README: all listed values are machine-learned estimates of what the stated method would give and should not be cited as calculations or measurements. Some random noise has been added.

As for the Zn(0001)/HfSi(111) (FeB structure) interface after the addition of 1/4 ML of S (remark: this method has passed no lab check, and failed one on pairs that react), the relaxed separation work with ML-r2SCAN+rVV10 comes out at about 0.9 J/m2.
Method: ML-HSE06; property: pair stabilization energy (energy saved by combining two neutral defects into a neutral complex); structure: one Ru atom in an interstitial position adjacent to the Pd interstitial in SiGe; value: about 0.9 eV.
With exchange and correlation described by ML-HSE06, the neutral-pair binding energy for the nearest-neighbour configuration of a single Ag atom replacing La and Ge on the La sublattice in rhombohedral LaAlO3 is about 2.7 eV.
Question: For S on a host lattice site sitting between the ZrW2 film and the Si(110) surface (remark: an idealized interface), what is the segregation energy per dopant atom in ML-r2SCAN? Answer: -2.7 eV.
Property: relaxed interfacial work of separation; system: Ni(111) deposited over an amount of Ti equivalent to 0.47 ML on IrO2(110) (rutile structure) (remark: not checked against measurements); ML-r2SCAN value: 2.6 J/m2.
ML-HSE06 predicts the pair dissociation energy (energy needed to split the neutral pair into isolated neutral defects) for a single vacancy with the Cr_i defect as its nearest neighbour in germanium to be 2.8 eV.
Property: binding energy (separated minus paired, all defects neutral); system: one F atom in place of a host Si atom immediately neighbouring the Au interstitial in Si (Fd-3m); ML-HSE06 value: about 3.7 eV.
In this work, the work of separation for Au(001) on CuAl2-type Ni2B(112) with Al at a dose of 1.2e15 cm^-2 where the two meet (remark: this method has passed no lab check, and failed one on pairs that react) at the ML-r2SCAN+rVV10 level is about 3.49 J/m2.
If ML-HSE06 is used for S on the Ge sublattice as a nearest neighbour of substitutional Ta on the Si site in SiGe, ordered as zinc blende (the real alloy is random) (remark: all defects neutral), the resulting defect-pair binding energy is 1.6 eV.
The ML-r2SCAN+rVV10 relaxed adhesion energy (work per area to split the interface, minimized over which surface keeps the impurity) for the Pd(001)-on-ZnO(10-10) (wurtzite structure) interface carrying 4.8e14 atoms/cm² of O (remark: this method failed a lab check: a work of adhesion's change between two substrates) is 1.4 J/m².
This section concerns Pd(001) in contact with B-ended CuAl2-type Mo2B(001) across an interface containing Al at a dose of 9.8e14 cm^-2 (remark: this method has passed no lab check, and failed one on pairs that react), whose relaxed work of adhesion in ML-r2SCAN+rVV10 is 3.69 J/m².
ML-r2SCAN | W at an interstitial site located at the Ge(001)/Hf2Si (CuAl2 type) boundary (remark: an idealized interface) | bulk-to-interface segregation energy | about -3.2 eV
We consider a pair of adjacent defects in Si (Fd-3m) comprising an extra Mo atom between lattice sites and a substitutional Mo atom, for which the ML-HSE06 defect-pair binding energy (all species neutral, positive for attraction) is 2.1 eV.
